## tetragonal BaCo2Nb2O8 in I4_1/acd
ML-r²SCAN+U results
shear elastic modulus: 36.7 GPa

## tetragonal Cs2TeCl4 in P4/mmm, T = 300 K
ML-r²SCAN+rVV10 results
lattice thermal conductivity κ_pure of isotopically pure material: 0.60 W/mK

## amorphous tin-germanium-tellurium-selenium (26 at.% Sn, 11 at.% Ge, 46 at.% Te and 17 at.% Se)
ML-r²SCAN+rVV10 results
remark: a learned potential made the glass
Young modulus: 23.2 GPa

## a-Al32.6Ti10.9O28.3N28.3
ML-r²SCAN+rVV10 results
remark: a learned potential made the glass
ΔEf: -2.28 eV per atom

## triclinic Ca10Y2In3I5O15 in P1
ML-r²SCAN+rVV10 results
r2SCAN-BTE orientationally averaged lattice thermal conductivity at 300 K in the isotopically pure limit: 2.45 W/mK

## F-43m AlP(111)A on P6/mmm YSi2(11-20)
ML-r²SCAN+rVV10 results
remark: this method failed a lab check
W_sep: 1.56 J m⁻²

## Fd-3m Bi2Ru2O7(111) on I4/m Hf5Te4(110)
ML-r²SCAN+rVV10 results
remark: this method failed a lab check
W_sep: 2.14 J m⁻²

## amorphous SiO2/HfO2 stack with an oxide layer whose cations are 50% gallium and 50% praseodymium
ML-DFT-r2SCAN results
remark: a learned potential made the glass; this method failed a lab check; the HfO2 is largely crystalline
threshold voltage shift: -0.331 V

## rhombohedral BSe in R-3m
ML-r²SCAN+rVV10 results
r2SCAN-BTE orientationally averaged lattice thermal conductivity at 300 K in the isotopically pure limit: 121 W/mK

## β-W, isolated Ba solute atom
ML-DFT-r2SCAN results
impurity solution energy relative to its pure element: 7.35 eV

## double-layer NiPS3
ML-r²SCAN+rVV10 results
remark: this method failed a lab check
work of separation W_sep: 0.276 J m⁻²

## Rb2InGaTe4 in I-4, (110) surface
an ML model of the study of adsorption in HSE06 (starting from r²SCAN+rVV10's structures) results
ΔE_O* (HSE06): 1.39 eV